# Surrogate-model predictions for materials that may not exist

Calculations on LiGa₃P₂Se₂ (Fmm2) with ML-r²SCAN (remark: without LO-TO splitting) yield a highest zone-center phonon of 427 cm⁻¹. With ML-r²SCANh, we obtain for Y2MgSn3Sb3PS2 (I212121) (remark: without LO-TO splitting) a highest zone-center phonon of 340 cm⁻¹. Calculations on CuCsF₆ (R3̄) with ML-r²SCAN+U (remark: without LO-TO splitting) yield a highest zone-center phonon of 643 cm⁻¹. Calculations on Y₁₀MgNb₄O₂₀ (I4/m) with ML-r²SCAN (remark: without LO-TO splitting) yield a highest zone-center phonon of 653 cm⁻¹. With ML-r²SCAN, we obtain for Ta₇Al₁₄In₃Ag₈ (Immm) (remark: without LO-TO splitting) a highest zone-center phonon of 387 cm⁻¹. With ML-r²SCAN+rVV10, we obtain for Rb₂B₆N₂O₇ (C2/m) (remark: without LO-TO splitting) a highest zone-center phonon of 1552 cm⁻¹. With ML-r²SCANh, we obtain for kanonaite (MnAlSiO₅) (remark: without LO-TO splitting) a highest zone-center phonon of 1095 cm⁻¹. Calculations on HfTl₂HgF₈ (Pnn2) with ML-r²SCAN (remark: without LO-TO splitting) yield a highest zone-center phonon of 566 cm⁻¹. Calculations on K₃Sc₂I₉ (P6₃/mmc) with ML-r²SCAN+rVV10 (remark: without LO-TO splitting) yield a highest zone-center phonon of 254 cm⁻¹. With ML-r²SCAN+rVV10, we obtain for La2TeSe2S4 (C2) (remark: without LO-TO splitting) a highest zone-center phonon of 327 cm⁻¹. With ML-r²SCANh, we obtain for Ba₃Ge₄Ta₆O₂₆ (P6̄2m) (remark: without LO-TO splitting) a highest zone-center phonon of 996 cm⁻¹. With ML-r²SCAN, we obtain for Ag2HgSnTeSe3 (Cm) (remark: without LO-TO splitting) a highest zone-center phonon of 222 cm⁻¹. With ML-r²SCAN, we obtain for BaAl₂GeO₆ (P1) (remark: without LO-TO splitting) a highest zone-center phonon of 905 cm⁻¹. With ML-r²SCAN+rVV10, we obtain for SrSeO₂ (Imm2) (remark: without LO-TO splitting) a highest zone-center phonon of 718 cm⁻¹. Calculations on Ba3Ce18CuO40 (P1) with ML-r²SCAN (remark: without LO-TO splitting) yield a highest zone-center phonon of 645 cm⁻¹. With ML-r²SCAN+U, we obtain for CrSO4·3H2O (Cc) (remark: without LO-TO splitting) a highest zone-center phonon of 3660 cm⁻¹. Calculations on Ag₂HgSiSe₂S₂ (Fmm2) with ML-r²SCAN (remark: without LO-TO splitting) yield a highest zone-center phonon of 475 cm⁻¹. With ML-r²SCAN+U, we obtain for NiFeAs₄O₈ (P4̄b2) (remark: without LO-TO splitting) a highest zone-center phonon of 798 cm⁻¹. Calculations on NiCr₂O₄ (P6₃/m) with ML-r²SCAN+U (remark: without LO-TO splitting) yield a highest zone-center phonon of 708 cm⁻¹. Calculations on FeAlCr₂O₆ (R3) with ML-r²SCAN+U (remark: without LO-TO splitting) yield a highest zone-center phonon of 701 cm⁻¹. Calculations on BaGa₂Bi₂ (P2/m) with ML-r²SCAN+rVV10 (remark: without LO-TO splitting) yield a highest zone-center phonon of 197 cm⁻¹. With ML-r²SCAN+rVV10, we obtain for K₂NaUBr₆ (P2₁/c) (remark: without LO-TO splitting) a highest zone-center phonon of 185 cm⁻¹. Calculations on AgAlSeS (I212121) with ML-r²SCAN (remark: without LO-TO splitting) yield a highest zone-center phonon of 426 cm⁻¹. Calculations on Al₃RhS₆ (R3̄) with ML-r²SCAN+rVV10 (remark: without LO-TO splitting) yield a highest zone-center phonon of 448 cm⁻¹.